Rough figures, taken from calculations and perturbed at random.

The approximate DFT-HSE06 metastable transition level below conduction band (0/-1) for an O self-interstitial neighboring Si on the Hf site in baddeleyite-type hafnia is 2.90 eV.
Question: For As in a void on the film side of the a-Ti0.50Si0.50/Si interface (sample 1, site 2, coordinated by 2 Ti and 6 Si), what is the shift of the electron barrier in approximate r2SCAN (VASP, unrelaxed)? Answer: 0.14 eV.
Here the migration barrier (in all three dimensions) for migration of the K interstitial in zinc-blende boron nitride (singly positive) is given by approximate DFT-HSE06 as 1.5 eV.
As for N migration by the vacancy mechanism in SiC (P63mc, 4H, on Si's site, paired with a vacancy of Si, charge +1) (remark: In r2SCAN a form with the empty site further from the guest, or the host further rearranged, lies up to 0.9 eV below the lowest compact form; In r2SCAN the search met a form with two or more host atoms on other elements' sites, 7.3 eV under the path's top; The program warned of excitonic_instability at the lowest form or on the highest hop, so an electronic state may not be the lowest; At the highest saddle the closed shell isn't the lowest electronic state), the top of the highest hop in which the guest moves with approximate DFT-HSE06 comes out at 7.07 eV.
Density functional theory with approximate r2SCAN (VASP, unrelaxed, k points: 4, spin orbit: False) puts the shift of the electron barrier for Sn for Ge in plane 2 (site 4, with 2 Ge and 2 Si as neighbours) at a contact of amorphous Ni0.50(Si,Ge)0.50 on Si0.5Ge0.5, sample 2 at 0.01 eV.
Based on approximate HSE06+SOC, the shift of the electron barrier for a-Hf0.50Si0.50/Si contact sample #3 with Si-site B in the film (site #1, neighbors 3 × Hf, 2 × Si) is estimated at about 0.11 eV.
Property: segregation energy from the bulk; system: the a-Ti0.50(Si,Ge)0.50/Si0.5Ge0.5 interface (sample 15) with B in a cavity of the amorphous film (site 1, no adjacent atoms); approximate r2SCAN (VASP, relaxed) value: 0.79 eV.
The approximate DFT-r2SCAN prediction for the free energy of segregation to grain boundaries of vanadium dissolved in Al at 850 K is -0.07 eV.
Within approximate DFT-HSE06, the transition level above valence band (-1/-3) for a missing Ga atom neighboring a Zn antisite on the Ga site in InGaZnO4 (IGZO) (P2/m, chemically ordered alloy) (remark: the host may rearrange around Zn_Ga–v_Ga(-1)) comes to about 2.04 eV.
Note on 1L-tungsten sulfoselenide/1L-PtTeSe (remark: this method failed a lab check: barrier for holes): hole barrier from the lower sheet into the upper with approximate r2SCAN+rVV10 with HSE06 band edges is -0.2 eV.
The predicted transition level above valence band (+1/0) for an O self-interstitial in bixbyite indium(III) oxide (Ia-3), using approximate PBE0, is 1.34 eV.
The value we adopt for the approximate HSE06+SOC hole barrier from the first layer into the second of the gallium phosphide–In0.125Al0.125Ga0.75P heterointerface grown on GaP(001) is -0.1 eV.
With approximate r2SCAN+rVV10, the work of separation for CoGa3 (001) on lead zirconate (001) (remark: this method failed a lab check: work of separation) is about 1.47 J/m².
Modelling amorphous Hf0.9Si0.1O2 on Ge (remark: this method failed its lab check) with approximate r2SCAN with hybrid band edges, after melting in r2SCAN, one finds that the electron barrier is 2.7 eV.
Note on an oxygen–beryllium divacancy in wurtzite beryllia (P63mc) (remark: v_Be–v_O(-4) is lower with its parts further apart; v_Be–v_O(-4) may not be converged): transition level below conduction band (-2/-4) with approximate DFT-HSE06 is 0.19 eV.
Entry for N on O's site next to Zr on Al's site in alpha-Al2O3 (R-3c): approximate DFT-r2SCAN lowest energy found relative to the nearest pair (charge 0, 4.16 Å apart) = 0.87 eV.
